# Surrogate-model predictions for possibly hypothetical materials (not simulated directly)

ML-r2SCAN+rVV10 run on MgLaBa₂ (No. 99) finished: shear modulus μ = 9.8 GPa